# Output of a DFT surrogate for known or invented materials

ML-r2SCAN+rVV10 with HSE06 band edges run on Fe (110)/LiGaO2 (100) (β-NaFeO2 type) stack finished: φ_Bn = 1.44 eV
ML-r2SCAN+rVV10 run on tetragonal ThOS (001) on top of hexagonal InN (11-20) (remark: this method failed a lab check) finished: ideal work of separation (W_sep) = 1.28 J/m^2
ML-r2SCAN+U on a learned potential's paths run on Sr2RhO4 (I4/mmm), O migration by the vacancy mechanism, charge: -2, path: the easiest finished: barrier height for migration = 1.26 eV
ML-r²SCAN run on zincospiroffite (Zn2Te3O8), Te/Zn site exchange, charge: 0 finished: formation energy of a close antisite pair = 2.59 eV
ML-HSE06 with spin-orbit coupling where it matters, averaged at 300 K, over all directions run on Mg2Zn2CdSnP6 (P-42m) finished: average hole effective mass (HSE06) = 0.55 m_0
ML-r²SCAN run on V13Zn2Sn2GeRu (Pm-3), (321) surface finished: work function = 4.07 eV
ML-HSE06 run on C3H4N2OS (P21/c), V_N center (remark: further charges may be stable) finished: ε(0/-) − E_v = 3.03 eV
ML-r2SCAN+rVV10 run on amorphous Zr73Ba21La6 oxynitride with 42% N (remark: a learned potential made the glass) finished: E = 98 GPa